Estimates, from a fitted model

ML-estimated band-gap energy [electronvolts]
AsIPb$_2$O$_7$, 3.65
V$_2$CoS$_4$ (C2/m, no. 12), 0.40
MgHg$_{1.5}$Zn$_{0.5}$Te$_3$ (Cc, no. 9), 1.06
KGdZn$_{0.4}$Cu$_{0.6}$O$_3$ (Cmcm, no. 63), 2.20
AgHg$_2$GaSe$_4$, 0.61
BiP$_2$N$_3$SF$_{0.5}$Cl$_{9.5}$, 2.74
Zn$_{0.99}$Fe$_{0.01}$Te, 2.25
Gd$_2$TiCuO$_6$ (P2$_1$/c, no. 14), 1.95
Cu1.93Zn0.98Si0.824Ge0.206Se4, 1.93
SbTeSe$_{1.92}$S$_{0.08}$F$_6$, 2.43
Al$_{1.96}$RuN$_{0.04}$, 0.34
Cs$_4$Zn$_7$As$_7$, 0.93
Rb₂NaYI₆, 3.70
Sr$_2$Ni$_{0.95}$Cu$_{0.05}$TeO$_6$, 3.62
KV$_2$F$_7$, 3.85
HfSe1.85S0.15, 1.17
HgHCl (Pnma, no. 62), 4.34
K$_2$Mn$_3$Se$_4$, 2.31
Se0.8W0.2O2, 3.59
Cs$_2$AlAs, 1.03
Ba$_4$InNaSe$_6$, 2.56
Tl3AgSe2, 0.63
Sr$_{3.35}$Pr$_{0.561}$La$_{0.099}$Bi$_3$, 0.32
RbTi$_{0.94}$Se$_{0.06}$PO$_5$, 3.26